Estimates, from a fitted model

# ML-estimated stiffness coefficient C11 [GPa]; ML-estimated atomic volume Ω [Å³]; ML-estimated heat of formation [eV/atom]
Fe0.8Co0.2 | 227 11.79 -0.04
Tl2LaLiCs6F16 | 48.3 20.0 -2.93
Ni0.13Rh0.87 | 375 13.50 0.01
Ru4ZrSb12 | 183 22.7 -0.30
F2 | 6.3 15.15 -0.22
FePCu2 (Fm-3m) | 182 12.03 -0.20
SnTbLi2 | 82 20.2 -0.58
Zr3Sr4O10 | 284 14.41 -3.59
ordered Cs0.5K0.5Br | 33.4 40.1 -2.07
Nb5SiB2 T2 phase | 432 14.07 -0.70
K2Se0.8Te0.2Br6 | 22.5 32.0 -1.01
C0.85Ge0.15O | 14.7 18.21 -0.70
PbBaCl6 | 32.9 27.8 -1.64
Sn23Mn23Ni54 | 154 13.70 -0.30
NiGa5La | 149 18.40 -0.51
Ti0.2Ta0.8C0.91 (Fm-3m) | 680 10.97 -0.83